Rough figures, taken from calculations and perturbed at random

{"formula": "4H-SiC", "sg": "P63mc", "case": "nearest-neighbor pair of Si replacing a C atom and Al on the Si site", "xc": "approximate HSE06", "binding energy of the -1 complex [eV]": 0.07}